Surrogate-model predictions

1. cubic Fe<sub>3</sub>O<sub>4</sub>(100)/MgCu2-type ScNi<sub>2</sub>(111) stack: surrogate r²SCAN+rVV10 work of separation 2.85 J/m2
2. Li(110) on LiF(001) (rock salt structure): surrogate r²SCAN+rVV10 (remark: this method failed a lab check: a work of adhesion's change between two substrates) work of separation 0.37 J/m2
3. cubic LaNi<sub>2</sub>(110)/cubic FeNi<sub>3</sub>(100) stack: surrogate r²SCAN+rVV10 work of separation 3.6 J/m2
4. Im-3m Mo(100) on Cmcm CaTi2O4(021): surrogate r²SCAN+rVV10 work of separation 3.83 J/m2
5. Fm-3m Rb2O(111) on P42/mnm SnO2(101): surrogate r²SCAN+rVV10 work of separation 0.8 J/m2
6. TiSi-terminated Ti<sub>5</sub>Si<sub>3</sub>(10−11)–Zr(0001) interface: surrogate r²SCAN+rVV10 (remark: this method has passed no lab check, and failed one on pairs that react) work of separation 3.52 J/m2
7. Zr-terminated CaZrO<sub>3</sub>(010)–Fe(110) interface: surrogate r²SCAN+rVV10 (remark: this method failed a lab check: a work of adhesion's change between two substrates) work of separation 1.74 J/m2
8. tetragonal MoSi<sub>2</sub>(110)/orthorhombic Pt<sub>3</sub>Ge<sub>2</sub>(101) stack: surrogate r²SCAN+rVV10 work of separation 2.79 J/m2
9. CaF2-type NiSi<sub>2</sub>(111)/tetragonal SrCu<sub>2</sub>O<sub>2</sub>(100) stack: surrogate r²SCAN+rVV10 (remark: this method failed a lab check: work of separation) work of separation 1.63 J/m2
10. trigonal Sb<sub>2</sub>Te(0001)/hexagonal MoN(10-11) stack: surrogate r²SCAN+rVV10 work of separation 1.51 J/m2
11. tetragonal CoPt(101)/cubic KBr(100) stack: surrogate r²SCAN+rVV10 (remark: this method failed a lab check: work of separation) work of separation 0.49 J/m2
12. wolframite-type ZnWO<sub>4</sub>(010)/trigonal CaZn<sub>2</sub>P<sub>2</sub>(0001) stack: surrogate r²SCAN+rVV10 work of separation 0.52 J/m2
13. orthorhombic PrScO<sub>3</sub>(100)/orthorhombic NiFe<sub>2</sub>O<sub>4</sub>(100) [spinel (110)] stack: surrogate r²SCAN+rVV10 work of separation 2.72 J/m2
14. trigonal NiTe<sub>2</sub>(0001)/cubic LaMg(110) stack: surrogate r²SCAN+rVV10 work of separation 1.9 J/m2
15. P6/mmm NbAu2(11-20) on Fm-3m SrO(100): surrogate r²SCAN+rVV10 (remark: this method failed a lab check: work of separation) work of separation 1.36 J/m2
16. Na<sub>2</sub>O(111)–Rh(111) interface: surrogate r²SCAN+rVV10 (remark: this method failed a lab check: a work of adhesion's change between two substrates) work of separation 0.62 J/m2
17. Al<sub>2</sub>SiO<sub>5</sub>(001)–Zr(0001) interface: surrogate r²SCAN+rVV10 (remark: this method failed a lab check: a work of adhesion's change between two substrates) work of separation 2.02 J/m2
18. cubic Si(100)/orthorhombic CaSnO<sub>3</sub>(100) stack: surrogate r²SCAN+rVV10 work of separation 2.4 J/m2
19. Li<sub>3</sub>PO<sub>4</sub>(110)–NiAl(110) interface: surrogate r²SCAN+rVV10 (remark: this method failed a lab check: a work of adhesion's change between two substrates) work of separation 0.57 J/m2
20. cubic ZnGa<sub>2</sub>O<sub>4</sub>(100)/orthorhombic SrSnO<sub>3</sub>(010) stack: surrogate r²SCAN+rVV10 work of separation 2.13 J/m2
21. anti-ThCr2Si2-type Gd<sub>2</sub>BiO<sub>2</sub>(001)/monoclinic CoGe(100) stack: surrogate r²SCAN+rVV10 work of separation 2.62 J/m2
22. monoclinic MoO<sub>2</sub>(010)/cubic Fe(110) stack: surrogate r²SCAN+rVV10 work of separation 2.66 J/m2
23. NaCl-type InTe(100)/cubic Fe<sub>3</sub>O<sub>4</sub>(100) stack: surrogate r²SCAN+rVV10 work of separation 0.96 J/m2
24. NiSi(011)–Li(110) interface: surrogate r²SCAN+rVV10 (remark: this method has passed no lab check, and failed one on pairs that react) work of separation 2.6 J/m2